Cs₂PtCl₆(100) (Fm3̄m)/KYS₂(101̄4) (R3̄m) / ML-r2SCAN+rVV10 (remark: this method failed a lab check) / work of separation 0.2 J/m²
CuNi₂AlSe₄ in I4̄2m, #121 / ML-r²SCAN / bulk modulus 75 GPa
Ba₂Pd₂Al in R3̄m, #166, neutral missing Pd atom, under palladium-rich conditions / ML-r²SCAN / defect formation energy 1.7 eV
film of TiAl₃ on H-terminated diamond(111) / ML-r²SCAN / interface energy 0.7 J/m²
a-Hf₀.₆₈P₀.₃₂OxNy (N/(N+O) = 0.2) / ML-r2SCAN+rVV10 (remark: a learned potential made the glass) / Young's modulus 123 GPa
LiSeH·H₂O(100) surface in C2/m, #12 / ML-r2SCAN+rVV10 / surface energy 0.2 J/m2
Ti₂CoPdO₆ in P2₁/c, #14 / ML-r2SCAN+U / mean electron mass 3 m_e
crystalline HfNbC₂ on amorphous Al₂O₃ / ML-r²SCAN (remark: a learned potential made the glass) / unrelaxed work of separation 1.4 J/m²